Crystal	Symmetry	Functional	Unscreened free-carrier plasma energy ħω_p [eV]
BaCaRuCd	Pmmm	ML-r2SCAN+rVV10	3.22
FrRbN4	I4_1/amd	ML-r2SCAN	1.63
Be2MgGa5	Pbam	ML-r2SCAN	8.04
Ti4Os3Be	I422	ML-r2SCAN	2.64
LaScPt	P4/nmm	ML-r2SCAN	4.24
ordered Hf0.5Ti0.5Rh	Fm-3m	ML-r2SCAN	5.78
Y2Ta6Ni4Ru9	C2/m	ML-r2SCAN	2.68
AlPdCr4	F-43m	ML-r2SCAN	2.35
MgTi12Be2P10N5	C2/m	ML-r2SCAN+rVV10	2.86
NbFeSi2	Pbam	ML-r2SCAN	2.07
VCo6B9Mo2	Fmm2	ML-r2SCAN	2.91
DyNiGe2	Immm	ML-r2SCAN	3.85
Hf2Ni6Ge	P-3m1	ML-r2SCAN	3.48
Ta2RuAl3	R-3m	ML-r2SCAN	3.94
TiPtSi3	P2/m	ML-r2SCAN	3.14
Zn3Fe3Bi4Pd3	Immm	ML-r2SCAN	3.25